Surrogate-model predictions

We ran ML-predicted r²SCAN+rVV10 on Pt2Te3(0001) deposited on vanadium pentoxide (001) (remark: this method failed a lab check: work of separation) and found that its W_sep is 0.35 J/m2.

When Y-terminated aluminium diboride-type yttrium diboride (11−21) with a tungsten(110) overlayer is calculated with ML-predicted r²SCAN+rVV10 (remark: this method has passed no lab check, and failed one on pairs that react), the W_sep is 2.39 J/m2.